# Machine-learning estimates for possibly hypothetical materials (not first-principles results)

Crystal & Symmetry & Case & Functional & Remark & Result \\
\hline
cubic Al2Ni6Zr3 & Im-3m & neutral Ni-site vacancy (V(Ni)), Ni-rich & ML-DFT-r2SCAN & - & formation energy E_f 1.96 eV \\
orthorhombic MgAgTlCl4 & Imma & - & ML-r²SCAN+U & - & hole eff. mass 2.04 m_0 \\
amorphous Hf0.56Si0.37Zr0.07O2 & - & - & ML-r²SCAN+rVV10 & a learned potential made the glass & E 108 GPa \\
rhombohedral AgPt8La3 & R3m & - & ML-DFT-r2SCAN & - & plasma frequency ωp 3.36 eV \\
NiBi2/BAs(001) metal-semiconductor junction & - & - & ML-r²SCAN with HSE06 band edges & this method failed a lab check & ΦBn 1.36 eV \\
amorphous Se0.82Sb0.11Sn0.07 & - & - & ML-r²SCAN with HSE06's shift & a learned potential made the glass; this method failed a lab check & estimated Tauc-plot optical bandgap 1.24 eV \\
palladium containing dissolved calcium at 900 kelvin & - & - & ML-DFT-r2SCAN & - & ΔG_seg at grain boundaries -0.50 eV \\
monoclinic Al15BC8S8 & C2 & F incorporated on the S sublattice (F(S)) & ML-r²SCAN with HSE06 band edges & further charges may be stable & transition level ε(-/0) measured from the VBM 2.36 eV \\
monoclinic Mo5In3VAlNb6 & Cm & - & ML-DFT-r2SCAN & - & plasma frequency ωp 2.55 eV \\
monoclinic Si2GeS6 & C2/m & F incorporated on the S sublattice (F(S)) & ML-r²SCAN+rVV10 with HSE06 band edges & further charges may be stable & transition level ε(0/+) measured from the VBM 1.54 eV \\
orthorhombic CdK2Cl3F & Immm & - & ML-DFT-HSE06 & - & estimated bandgap 5.06 eV \\
rhombohedral Mn17Li15S2O42 & R3 & - & ML-r²SCAN+U & - & shear elastic modulus 68 GPa \\